Estimates, from a fitted model

Columns: ML-estimated Debye temperature θ_D [K]; ML-estimated formation enthalpy [eV/atom]
Sc3Ta4Ni6Sn3Mo3, 323 -0.41
Nb2AlC0.5N0.5, 532 -0.71
Ba8GaCuGe44, 264 -0.26
Dy0.1Sc0.9Ge, 395 -0.90
CuRh2Se3.75Te0.25, 193 -0.44
Co2FeTe2, 218 -0.15
Pr(Sb3Co)4, 297 -0.27
GdPb2, 154 -0.54
Zn2.34Mn0.66O4, 444 -1.74
TmAsSe [Pnma, No. 62], 283 -1.53
Ba0.5Mg2.5Sb0.4975Bi1.4925Te0.01, 202 -0.57
Be5SiGe2, 698 -0.08
NbInPd2, 198 -0.44
CaFeRh5Si6, 465 -0.76
BaEuPb, 143 -0.76
Cr0.8Ru0.2, 496 0.06